compound & symmetry & case & functional & remark & trap level Et − Ev (0/-1) [eV] \\
\hline
InBa2SbO6 & Fm-3m, #225 & C_Sb & ML-r2SCAN with HSE06 band edges & further charges may be stable & 1.44 \\